Calculated results with some random noise added

wurtzite AlN, Hf substituting for Al next to Ti replacing an Al atom
functional: approximate HSE06
energy lowering upon pairing, Hf_Al(+1) + Ti_Al(0) → Hf_Al–Ti_Al(+1): -0.09 eV

cubic GaAs, nearest-neighbor pair of Te at an As site and Sn in place of one Ga atom
functional: approximate HSE06
(+2/0) level measured from the valence band maximum: 0.9 eV

HfO2 in Pca21, Sr_Hf substitutional defect adjacent to C on the O sublattice
functional: approximate HSE06
binding energy of the +1 complex: 1.51 eV

diamond cubic Si, Te on Si's site next to interstitial C
functional: approximate HSE06
remark: the host may rearrange around Te_Si–C_i(+1); the host may rearrange around Te_Si–C_i(0)
thermodynamic charge transition level (+1/0) from the valence band: 0.58 eV